compound & method & remark & ideal work of separation [J/m²] \\
\hline
Im-3m Fe(100) on Fm-3m GeTe(100) & ML-r²SCAN+rVV10 & this method failed a lab check & 2.24 \\
MgF$_{2}$(110) on top of Cu(110), fit 4 & ML-r²SCAN+rVV10 & this method failed a lab check & 0.68 \\
P-4m2 Si3Ge(112) [diamond structure (110)] on Ia-3 Dy2O3(110) & ML-r²SCAN+rVV10 & this method failed a lab check & 1.94 \\
Fm-3m Xe(100) on Fm-3m CdF2(110) & ML-r²SCAN+rVV10 & this method failed a lab check & 0.21 \\
CoAl(100) on top of HoHg(110) & ML-r²SCAN+rVV10 & this method failed a lab check & 4.00 \\
Ta$_{2}$Si(112) on top of Cu$_{2}$ZnSiS$_{4}$(110) & ML-r²SCAN+rVV10 & this method failed a lab check & 1.94 \\
Co$_{2}$Si(100) on top of NiF$_{2}$(100) & ML-r²SCAN+rVV10 & this method failed a lab check & 1.43 \\
Fm-3m Rb2Se(110) on Fm-3m ZrO2(111) & ML-r²SCAN+rVV10 & this method failed a lab check & 0.50 \\